Approximate values: calculated results with some random noise added.

The short answer is that the approximate r2SCAN meta-GGA E_bind for Al_C× + Al_C× → (Al_C-Al_C)× (positive if bound) for an Al–Al defect pair (AlC–AlC) in C (Fd-3m, cubic) is about 2.40 eV.
As for a N–Li defect pair (N_O–Li_i) in wurtzite ZnO (remark: N_O–Li_i(+4) may not be converged; the host may rearrange around N_O(+3)), the E_bind for E_F at the VBM (positive if bound) with approximate HSE06 hybrid DFT comes out at -1.51 eV.
The approximate HSE06 hybrid DFT data give the E_bind for E_F at midgap (positive if bound) for Ga on As's site next to interstitial Li in zinc-blende GaAs (F-43m) as 0.98 eV.
Here the E_bind for Cd_Ga′ + F_i× → (Cd_Ga-F_i)′ (positive if bound) for a Cd–F defect pair (Cd_Ga–F_i) in hexagonal GaN (remark: Cd_Ga–F_i can rearrange into a lower defect; F_i can rearrange into a lower defect) is given by approximate r2SCAN meta-GGA as about 0.56 eV.
[approximate HSE06 hybrid DFT] The E_bind for E_F at the CBM (positive if bound) for a Sr–Zr defect pair (SrHf–ZrHf) in HfO2 (Pca21, orthorhombic) is -0.67 eV.
In approximate HSE06 hybrid DFT, the E_bind for C_Si× + Mg_Si′ → (C_Si-Mg_Si)′ (positive if bound) associated with a C–Mg defect pair (CSi–MgSi) in α-quartz SiO2 (remark: C_Si–Mg_Si can rearrange into a lower defect) is 1.06 eV.
Question: For a Ge–Sn defect pair (GeGa–SnGa) in alpha-GaN, what is the E_bind for E_F at midgap (positive if bound) in approximate HSE06 hybrid DFT? Answer: about 0.02 eV.
We consider Al on Hf's site next to Nb on Hf's site in monoclinic HfO2 (P21/c), for which the approximate PBE0 E_bind for Al_Hf′ + Nb_Hf• → (Al_Hf-Nb_Hf)× (positive if bound) is about 0.19 eV.
Next is a Sc–Zr defect pair (ScHf–ZrHf) in ferroelectric orthorhombic HfO2, where approximate PBE0 puts the E_bind for Sc_Hf′ + Zr_Hf× → (Sc_Hf-Zr_Hf)′ (positive if bound) at about 0.18 eV.
Within the approximate PBE0 approximation, the E_bind for Al_Si× + Mg_Si′ → (Al_Si-Mg_Si)′ (positive if bound) for an Al–Mg defect pair (AlSi–MgSi) in β-Si3N4 takes the value 0.59 eV.
Note that the approximate HSE06 hybrid DFT E_bind for C_O•••••• + Cu_i•• → (C_O-Cu_i)•••••••• (positive if bound) for C on O's site next to interstitial Cu in alpha-Al2O3 (R-3c) (remark: C_O–Cu_i(+8) may not be converged; C_O(+6) may not be converged; a level of C_O–Cu_i may be missing) is -3.20 eV.
The approximate PBE0 data give the E_bind for Si_Al• + O_i′′ → (Si_Al-O_i)′ (positive if bound) for a Si–O defect pair (Si_Al–O_i) in sapphire (Al2O3) as about 1.08 eV.
Going by approximate r2SCAN meta-GGA, the E_bind for Lu_Hf′ + Ti_Hf′′ → (Lu_Hf-Ti_Hf)′′′ (positive if bound) for Lu on Hf's site next to Ti on Hf's site in monoclinic HfO2 (P21/c) should be -0.13 eV.
Estimated E_bind for E_F at the VBM (positive if bound) for a Ge–S defect pair (GeSi–SC) in 4H-SiC (approximate HSE06 hybrid DFT): about -0.18 eV.
Modelling a H–O defect pair (H_i–O_i) in zinc-blende Si0.5Ge0.5 (atomically ordered alloy) with approximate HSE06 hybrid DFT, one finds that the E_bind for E_F at the VBM (positive if bound) is about 0.60 eV.
Our approximate r2SCAN meta-GGA estimate of the E_bind for Ge_Zr′′ + Ti_Zr′ → (Ge_Zr-Ti_Zr)′′′ (positive if bound) for a Ge–Ti defect pair (GeZr–TiZr) in baddeleyite (ZrO2) is 0.27 eV.
